Within ML-r2SCAN+rVV10, C18H15ISn [P-1] is found to have an E$_f$ of 0.02 eV per atom.